Approximate values: calculated results with some random noise added.

The approximate r²SCAN 3D migration energy E_m (upper bound) for migration of the C interstitial in HfO2 (P21/c, monoclinic, doubly negative) is about 2.1 eV.
The approximate HSE06 functional places the pair binding energy for neutral defects (positive means attraction) for substitutional Be on the Ga site complexed with substitutional Zn on the Ga site in beta-Ga2O3 at about 0.5 eV.
For the interfacial cleavage energy for Li (110)/MgSiN2 (100) (β-NaFeO2 type) (remark: this method failed its lab check), the approximate r2SCAN+rVV10 value is about 1.59 J/m^2.
Next is substitutional Y on the Hf site complexed with substitutional Y on the Hf site in HfO2 (Pca21), where approximate HSE06 puts the transition level ε(2−/0) measured down from the CBM at 5.65 eV.
The approximate r²SCAN transition level ε(2−/1−) measured from the VBM for substitutional Al on the Si site complexed with a Si vacancy defect in 3C-SiC (F-43m) (remark: Al_Si–v_Si(-1) can rearrange into a lower defect; Al_Si–v_Si can rearrange into a lower defect) is about 1.6 eV.
The predicted GB segregation free energy for Pb-doped Ti at 600 K, using approximate r²SCAN, is about -0.2 eV.
In the case of substitutional F on the O site complexed with substitutional Zn on the Sn site in cassiterite (SnO2), the pair binding energy for F_O^1+ + Zn_Sn^0 ⇌ (F_O-Zn_Sn)^1+ (positive means attraction) from approximate PBE0 is about 0.8 eV.
Approximate r²SCAN | the Cu–vacancy pair moving on the Ta sublattice in Ta (Im-3m, bcc) | energy of the highest-lying transition state in which the impurity atom moves | about 1.24 eV
This section concerns Ga for Ge in plane 4 (site 3, with 1 Ge and 3 Si as neighbours) at a contact of amorphous Ti0.50(Si,Ge)0.50 on Si0.5Ge0.5, sample 4, whose change in n-type Schottky barrier height in approximate r2SCAN (Ansatz, on VASP's structure) is about 0.51 eV.
System: interstitial Na at the Si0.75Ge0.25/Si(110) interface (1.19×10¹⁴ per cm²) (remark: the alloy is an ordered stand-in); functional: approximate HSE06; segregation energy relative to bulk silicon: about -0.18 eV.
